Estimated by a model fitted to DFT

wurtzite aluminum nitride, vanadium diffusing interstitially, neutral; estimated HSE06; migration barrier 1.89 eV
ZnTe (F-43m), W(i), q = +3, zinc-blende; ML-r2SCAN; migration barrier 1.12 eV
alpha-quartz SiO2, Be_Si-S_O complex; surrogate HSE06; reaction energy gain for Be_Si(0) + S_O(0) → Be_Si–S_O(0) 4.26 eV
monoclinic Ga2O3, extra, interstitial Cu atom beside a Cr interstitial; ML-HSE06; binding energy (positive if they attract) (Fermi level at mid-gap) -0.34 eV